Cs2Ta4O11 (R-3c), for T = 300 K; ML-r²SCAN; isotopically pure lattice thermal conductivity: 2.16 W/(m K)
Ca21BeP7F23 (C2/c), for T = 300 K; ML-r²SCAN; isotopically pure lattice thermal conductivity: 2.09 W/(m K)
Zr4As2O13 (C2), for T = 300 K; ML-r²SCAN; isotopically pure lattice thermal conductivity: 3.8 W/(m K)
LaMoBO6 (P21), at 300 K; ML-r²SCAN; isotopically pure lattice thermal conductivity: 1.46 W/(m K)
AgCuPS3 (Cc), for T = 300 K; ML-r²SCAN; isotopically pure lattice thermal conductivity: 0.69 W/(m K)
magnesium tin nitride (I-42d), for T = 300 K; ML-r²SCAN; isotopically pure lattice thermal conductivity: 56 W/(m K)
AgGaSnS4 (P1); ML-r²SCAN; mean lattice thermal conductivity with one isotope of each element at 300 K by the Boltzmann equation in r2SCAN: 1.67 W/(m K)
GeTeO5 (P21/c), for T = 300 K; ML-r²SCAN; isotopically pure lattice thermal conductivity: 14.9 W/(m K)
Y3GaS6 (Pnnm), for T = 300 K; ML-r²SCAN; isotopically pure lattice thermal conductivity: 1.74 W/(m K)
HfTi2Pt4Sb4 (I-42m), at 300 K; ML-r²SCAN; isotopically pure lattice thermal conductivity: 10.3 W/(m K)
magnesium pyroborate (P21), temperature: 300; ML-r²SCAN; mean lattice thermal conductivity with one isotope of each element at 300 K by the Boltzmann equation in r2SCAN: 9.9 W/(m K)
LiSrSbS3 (P21/c); ML-r2SCAN+rVV10; mean lattice thermal conductivity with one isotope of each element at 300 K by the Boltzmann equation in r2SCAN: 1.50 W/(m K)